Surrogate-model predictions

We ran estimated r2SCAN+rVV10 on TiGe₂ (111) (Fddd) on a Mo₂N (101) (I4₁/amd) substrate and found that its work of separation W_sep is 3.96 J/m².
When the La (001)–SrMoO₃ (110) interface is calculated with estimated r2SCAN+rVV10 (remark: this method has passed no lab check, and failed one on pairs that react), the work of separation W_sep is 2.32 J/m².